Learned estimates of DFT results (not first-principles results):

With ML-r2SCAN with HSE06 band edges, we obtain for YPt3 on AlGaAs2(001) (remark: this method failed a lab check) an electron barrier of 0.87 eV.
Calculations on CoGa3 on AlP(001) with ML-r2SCAN with HSE06 band edges (remark: this method failed a lab check) yield an electron barrier of 0.65 eV.
With ML-r2SCAN with HSE06 band edges, we obtain for ScCa₂ on top of GaAs(110) (remark: this method failed a lab check) an electron barrier of 0.45 eV.
With ML-r2SCAN with HSE06 band edges, we obtain for PtBi on top of Si(110) (remark: this method failed a lab check) an electron barrier of 0.69 eV.